According to ML-r2SCAN, the Cu(Re) alloy at 450 K has a grain boundary segregation free energy of -0.3 eV.

At the ML-r2SCAN level, Sb in Ni at 400 K shows a grain boundary segregation free energy of -0.8 eV.

According to ML-r2SCAN, the Al(W) alloy at 650 K has a grain boundary segregation free energy of -0.4 eV.

According to ML-r2SCAN, the Mo(K) alloy at 750 K has a grain boundary segregation free energy of -2.3 eV.

According to ML-r2SCAN, the Cu(Ge) alloy at 550 K has a grain boundary segregation free energy of -0.4 eV.

According to ML-r2SCAN, the Ru(Ba) alloy at 500 K has a grain boundary segregation free energy of -1.9 eV.

At the ML-r2SCAN level, Cl in hcp Co at 800 K shows a grain boundary segregation free energy of -1.1 eV.

According to ML-r2SCAN, the Pd(P) alloy at 550 K has a grain boundary segregation free energy of -1.3 eV.

At the ML-r2SCAN level, Br in Cu at 850 K shows a grain boundary segregation free energy of -1.1 eV.

According to ML-r2SCAN, the Cu(Te) alloy at 500 K has a grain boundary segregation free energy of -1.0 eV.

According to ML-r2SCAN, the Cu(Ti) alloy at 750 K has a grain boundary segregation free energy of -0.4 eV.

At the ML-r2SCAN level, the Ni(N) alloy at 550 K shows a grain boundary segregation free energy of -0.9 eV.